Estimates, from a fitted model

# ML-estimated enthalpy of formation [eV/atom]; ML-estimated highest phonon frequency [meV]; ML-estimated thermal conductivity [W/(m K)]; ML-estimated bulk modulus [gigapascals]; ML-estimated Debye temperature θ_D [K]
GdLa: -0.05, 13.5, 9.1, 32, 154
TlPO2: -1.63, 119, 2.07, 24, 197
CuF1.95Br0.05: -1.83, 69.8, 3.06, 68, 346
TlAgS2: -0.19, 39.0, 1.06, 46, 169
ClH2: -0.34, 352, 3.12, 4.6, 171
Be2PHS5: -0.68, 206, 4.09, 27, 341
AlIn3: -0.01, 22.1, 83, 47, 146
Ga4TiCa2O10: -2.71, 104, 1.81, 110, 429
MgEr3H11: -0.52, 186, 3.54, 75, 463
Sb4Se3: -0.18, 24.7, 0.88, 43, 192
In2SiO5: -2.38, 127, 6.0, 130, 464
Co0.96Ta3S0.54Se5.46: -0.87, 41.4, 2.01, 80, 233
Bi4O5: -1.20, 68.5, 1.67, 50, 215
CoNd3Se6: -1.70, 28.9, 1.07, 68, 240
CCl6O23: -0.16, 194, 2.08, 13, 237
SnRu: -0.19, 29.4, 15.1, 140, 301